Learned estimates of DFT results for real and hypothetical materials (not first-principles results).

a-La₁₆.₃Al₁₁.₈Zr₉.₉O₆₂ by ML-r2SCAN with HSE06's shift (remark: a learned potential made the glass; this method failed a lab check) → refractive index at 633 nm 1.987
LaRhPt₂Cu (No. 119) by ML-r2SCAN → resistivity times mean free path along best axis 15.0 ×10⁻¹⁶ Ω m²
K₂GaIrO₆ (No. 225) by ML-r2SCAN → interband ε2 (0.75 eV) 3.06
V₅Ni₄Ca (No. 123) by ML-r2SCAN → states at the Fermi level 0.89 per eV per atom
WMo₃Se₂O₆ (No. 187) by ML-r2SCAN+rVV10 and r2SCAN → highest polar longitudinal frequency 734 cm-1
Na₄CrRh₃S₈ (No. 166) by ML-r2SCAN → electron mass (in the ab plane) 0.52 m_e
Y₈NiZn₂ (No. 12) by ML-r2SCAN → highest plasma frequency 2.13 eV
SrIrPdGa (R3m) by ML-r2SCAN → width of hyperbolic range 0.000 eV
Ba₂Pd₂N (No. 43) by ML-r2SCAN+rVV10 → Young's modulus 50 GPa
Ti₁₉Mn₂Ge₅C (No. 119) by ML-r2SCAN → resistivity times mean free path along worst axis 47.5 ×10⁻¹⁶ Ω m²
C₄H₆Mn₂O₆ (No. 14) by ML-r2SCAN+U+rVV10 → magnon bandwidth 7.0 meV
Hf₃P (No. 28) by ML-r2SCAN → bulk over shear modulus 1.81
Pd₄PbSb₃ (No. 187) by ML-r2SCAN → unscreened plasma energy of free electrons 5.53 eV
BaBiO(PO₄) (No. 2) by ML-r2SCAN shifted to the HSE06 gap → predicted onset above band gap 0.157 eV
TiFSI (No. 160) by ML-HSE06 → predicted band gap with spin-orbit coupling 0.92 eV
ZnHf3Mn4Sb8 (R-3m) by ML-r2SCAN → volume 22.9 Å³ per atom